{"compound": "MoAsO4", "space_group": "Cc", "method": "ML-r2SCAN+U shifted to the HSE06 gap", "refractive index at 589 nm (along c)": 2.41}
{"compound": "Ga2 Mg1 Te7 Zn1", "space_group": "R3m, #160", "method": "ML-r2SCAN shifted to the HSE06 gap", "refractive index at 589 nm (along c)": 3.77}
{"compound": "Au1 Bi1 Ca3 O8 Pd3", "space_group": "P212121, #19", "method": "ML-r2SCAN shifted to the HSE06 gap", "refractive index at 589 nm (along c)": 2.90}
{"compound": "(PO)(BrOF4)", "space_group": "Pnma", "method": "ML-r2SCAN+rVV10 shifted to the HSE06 gap", "refractive index at 589 nm (along c)": 1.66}
{"compound": "Cr3 F14 Na5", "space_group": "Cccm, #66", "method": "ML-r2SCAN+U shifted to the HSE06 gap", "refractive index at 589 nm (along c)": 1.44}
{"compound": "Ni1 O3 Si1", "space_group": "Pnma, #62", "method": "ML-r2SCAN+U shifted to the HSE06 gap", "refractive index at 589 nm (along c)": 1.90}
{"compound": "C3 Ca3 N8 W1", "space_group": "R-3m, #166", "method": "ML-r2SCAN shifted to the HSE06 gap", "refractive index at 589 nm (along c)": 2.29}
{"compound": "O9 Ta3 Y1", "space_group": "Pnma, #62", "method": "ML-r2SCAN shifted to the HSE06 gap", "refractive index at 589 nm (along c)": 2.22}
{"compound": "Li3 O8 Pd1 Sc3", "space_group": "R-3m, #166", "method": "ML-r2SCAN shifted to the HSE06 gap", "refractive index at 589 nm (along c)": 2.01}
{"compound": "Ga2 Hg1 Te4", "space_group": "I-4, #82", "method": "ML-r2SCAN shifted to the HSE06 gap + SOC", "refractive index at 589 nm (along c)": 3.89}
{"compound": "Ga7AsN8", "space_group": "P3121", "method": "ML-r2SCAN+rVV10 shifted to the HSE06 gap", "refractive index at 589 nm (along c)": 2.42}
{"compound": "As1 Ca1 H1 Zn1", "space_group": "P3m1, #156", "method": "ML-r2SCAN shifted to the HSE06 gap", "refractive index at 589 nm (along c)": 3.00}
{"compound": "ordered K0.75Rb0.25O2", "space_group": "I-42m, #121", "method": "ML-r2SCAN+rVV10 shifted to the HSE06 gap", "refractive index at 589 nm (along c)": 1.54}
{"compound": "Bi2 Ca2 Cs4 S1 Se1", "space_group": "Cmcm, #63", "method": "ML-r2SCAN shifted to the HSE06 gap", "refractive index at 589 nm (along c)": 2.98}
{"compound": "Hg1 Sb2 Si1", "space_group": "I-42d, #122", "method": "ML-r2SCAN+rVV10 shifted to the HSE06 gap", "refractive index at 589 nm (along c)": 4.76}
{"compound": "Al1 Na2 O6 Ti1", "space_group": "Cmc21, #36", "method": "ML-r2SCAN shifted to the HSE06 gap", "refractive index at 589 nm (along c)": 1.76}